Neural-network predictions for possibly hypothetical materials:

With ML-r2SCAN meta-GGA, we obtain for a (112)-oriented surface of strontium tantalum phosphide (Sr₃Ta₂P₆) (P4/ncc, No. 130) a directionally averaged tensile surface stress of 0.48 N/m.

Calculations on a (101)-oriented surface of BaP₄Te₂ (Pnma, No. 62) with ML-r²SCAN+rVV10 yield a directionally averaged tensile surface stress of 0.31 N/m.

With ML-r²SCAN+U, we obtain for the (0001) surface of Ba2Y2CoTe2O12 (R-3) a directionally averaged tensile surface stress of -0.29 N/m.

With ML-r2SCAN meta-GGA, we obtain for a (110)-oriented surface of InPd₂Sn intermetallic (Fm-3m, No. 225) a directionally averaged tensile surface stress of 2.79 N/m.

With ML-r2SCAN meta-GGA, we obtain for a (110)-oriented surface of K₂SiF₆ (Fm-3m, No. 225) a directionally averaged tensile surface stress of 0.06 N/m.

With ML-r2SCAN meta-GGA, we obtain for a (10-11)-oriented surface of terbium tantalum carbide (TbTaC₂) (R-3m, No. 166) a directionally averaged tensile surface stress of 0.40 N/m.

With ML-r²SCAN+rVV10, we obtain for a (011)-oriented surface of α-K₂ZnBr₄ a directionally averaged tensile surface stress of 0.04 N/m.

With ML-r2SCAN meta-GGA, we obtain for a (110)-oriented surface of calcium tin oxide (CaSn₂O₅) (P-1, No. 2) a directionally averaged tensile surface stress of 2.15 N/m.

With ML-r2SCAN meta-GGA, we obtain for the (001) surface of CaYIn4 (Pmma) a directionally averaged tensile surface stress of 0.92 N/m.

Calculations on a (110)-oriented surface of platinum phosphide (PtP₄) (I4/m, No. 87) with ML-r2SCAN meta-GGA yield a directionally averaged tensile surface stress of 1.15 N/m.

With ML-r2SCAN meta-GGA, we obtain for a (011)-oriented surface of HfAgIn intermetallic (Pmmn, No. 59) a directionally averaged tensile surface stress of 1.42 N/m.

Calculations on a (110)-oriented surface of scandium niobium oxide (ScNbO₄) (C2/c, No. 15) with ML-r2SCAN meta-GGA yield a directionally averaged tensile surface stress of 1.11 N/m.

Calculations on the (110) surface of YNbN2 (I41/amd) with ML-r2SCAN meta-GGA yield a directionally averaged tensile surface stress of 3.05 N/m.

With ML-r²SCAN+rVV10, we obtain for a (010)-oriented surface of tin fluoride (SnF₂) (Pnma, No. 62) a directionally averaged tensile surface stress of 0.06 N/m.

With ML-r2SCAN meta-GGA, we obtain for a (001)-oriented surface of RuSiB (C2/m, No. 12) a directionally averaged tensile surface stress of 1.35 N/m.

Calculations on the (010) surface of Cs2Sb4S7 (P21/c) with ML-r²SCAN+rVV10 yield a directionally averaged tensile surface stress of 0.11 N/m.